Machine-learning estimates, not calculations

- zinc-blende SiGe (F-43m), complex of a Mg atom occupying a Ge site and substitutional Pt on the Ge sublattice, an ordered alloy: ML-estimated HSE06 (remark: shallow levels aren't counted) transition level for -1/-2 relative to the VBM 0.58 eV
- quartz-type GeO2, Ba_Ge-Na_i complex: estimated HSE06 (remark: shallow levels aren't counted) thermodynamic charge transition level (+1/0) from the valence band 1.74 eV
- theta-Al2O3, 1NN complex of a single Li interstitial with one Hf atom in place of a host Al atom: surrogate HSE06 fixed-charge binding energy (q = +2) -0.46 eV
- orthorhombic Si2N2O, C on the N sublattice adjacent to Ti substituting for Si: estimated HSE06 equilibrium binding energy at the conduction band's bottom -1.59 eV
- silicon, interstitial W atoms, q = +1: surrogate r2SCAN migration barrier 1.7 eV
- TiO2 (P42/mnm), +4 state of Ni in interstitial configuration, rutile: ML-r2SCAN activation energy for migration 1.66 eV
- cubic diamond (C), nearest-neighbour pair of substitutional Mg on the C site and an interstitial Li atom: estimated HSE06 (remark: shallow levels aren't counted) energy of the +1/0 transition above the valence band top 1.39 eV
- cassiterite (SnO2), one F atom in an interstitial position as a nearest neighbour of one Zn atom in place of a host Sn atom: estimated HSE06 pair binding energy for a Fermi level at mid-gap 0.38 eV
- bulk hexagonal BN, Ga_B-P_N complex: ML-HSE06 neutral binding energy 0.35 eV
- zinc-blende InP, Ni_i interstitial beside a vacant P site: surrogate HSE06 binding energy when E_F lies at the valence band's top -0.24 eV
- ZrN, Cr(N) diffusing via V(N), rock-salt: estimated r2SCAN energy barrier for diffusion (excluding formation) 3.76 eV
- ZrO2, Pt(i) in the 0 charge state, tetragonal: ML-HSE06 migration barrier 1.51 eV
- bulk 2H-MoS2, La on Mo's site next to La on Mo's site: surrogate HSE06 (remark: shallow levels aren't counted) +1/0 level relative to the VBM 0.11 eV
- zinc-blende CdTe, Al on Cd's site next to F on Te's site: ML-HSE06 (remark: shallow levels aren't counted) ε(+2/0) above the valence band maximum 1.12 eV
- zinc-blende GaAs, nearest-neighbour configuration of Cl on the As sublattice and B occupying one Ga site: ML-estimated HSE06 (remark: shallow levels aren't counted) (+2/0) level measured from the valence band maximum 0.87 eV
- Cu2O (Pn-3m), interstitial arsenic diffusion, cuprite, charge -1: surrogate r2SCAN migration barrier 0.59 eV
- monoclinic HfO2, extra, interstitial iron atom beside a cadmium atom occupying a hafnium site: surrogate HSE06 binding energy for all-neutral constituents 5.39 eV
- 4H-SiC, Bi on C's site next to Ga on Si's site: ML-HSE06 (remark: shallow levels aren't counted) 0/-2 level, VBM-referenced 3.1 eV
- wurtzite GaN, single N interstitial as a nearest neighbour of one Li atom in an interstitial position: ML-predicted HSE06 binding energy for all-neutral constituents 2 eV
- HfZrO4 (Pc), Re at a site normally held by Hf directly beside the Zr monovacancy, an ordered alloy: ML-HSE06 energy lowering upon pairing, Re_Hf(+3) + v_Zr(-2) → Re_Hf–v_Zr(+1) 1.42 eV
- ZnSe, interstitial Ga atom with charge +1, zinc-blende: surrogate r2SCAN long-range migration barrier 0.99 eV
- bixbyite In2O3, complex of sulfur in place of one oxygen atom and substitutional silicon on the indium sublattice: ML-HSE06 pair binding energy (S_O(+6) + Si_In(+1) → S_O–Si_In(+7)) -0.03 eV
- fluorite CeO2, Li on the Ce site paired with Mg substituting for Ce: ML-HSE06 binding energy for Li_Ce(-1) + Mg_Ce(-2) → Li_Ce–Mg_Ce(-3) 0.57 eV
- β-Ga2O3, interstitial Ga atom adjacent to the Ti_Ga substitutional defect: estimated HSE06 binding energy (positive if they attract) (Ti_Ga(0) + Ga_i(+1) → Ti_Ga–Ga_i(+1)) 0.29 eV
- wurtzite beryllium oxide, pair made of P at the O position and a vanadium interstitial defect: ML-HSE binding energy of the complex ((P<sub>O</sub>-vanadium<sub>i</sub>)[0] formed from P<sub>O</sub>[-1] + vanadium<sub>i</sub>[+1], positive if bound) 2.01 eV
- wurtzite AlN (P63mc), B_Al substitution paired with a tellurium atom occupying a nitrogen site: surrogate HSE06 binding energy at E_F = mid-gap 1.5 eV
- hafnon, HfSiO4, complex of a Sr_Hf substitution and interstitial nitrogen: ML-estimated HSE06 binding energy of the pair in charge state +1 2.86 eV
- quartz (SiO2) (P3221), I on O's site next to Li on Si's site: ML-predicted HSE06 binding energy of the pair in charge state +1 5.87 eV
- crystalline InGaZnO4, with Ga and Zn ordered in rows, S atom occupying an O site paired with Zr replacing a Zn atom: ML-predicted HSE06 binding energy of the pair in charge state +6 -2.03 eV